Predictions of a model fitted to DFT for possibly hypothetical materials (not first-principles results):

## Cs₂MgI₃Cl in No. 71
ML-r²SCAN + spin-orbit coupling results
band gap Eg including spin-orbit coupling (r2SCAN): 3.71 eV

## Sr₄Ca₃Pa₂GaP₉ in No. 12
ML-r²SCAN+rVV10 results
E(VB) − E(VB−1): 0.017 eV

## LaHfTaO₆ in No. 14
ML-r²SCAN+U+rVV10 and r²SCAN+U results
mean polar LO phonon energy: 69.6 meV

## K₂GeSe₃ in No. 63
ML-r²SCAN+rVV10 results
valence band DOS mass: 2.41 m_0